{"compound": "Pnma CaTiO3(010) on I4/mcm TlSe(110)", "method": "ML-r²SCAN+rVV10 with HSE06 band edges", "valence-band edge of CaTiO₃ above that of TlSe [eV]": -2.7}
{"compound": "CuS₂ in contact with Ge(111)", "method": "ML-r²SCAN with HSE06 band edges", "remark": "this method failed a lab check", "barrier height ΦBn [eV]": 0.4}
{"compound": "selenium oxydifluoride(101̄)", "space_group": "P2₁", "method": "ML-r²SCAN+rVV10", "surface energy per unit area [J/m²]": 0.2}
{"compound": "WN(0001) grown on FeSn₂(100)", "method": "ML-r²SCAN+rVV10", "remark": "this method failed a lab check", "work of interfacial separation [J/m²]": 3.8}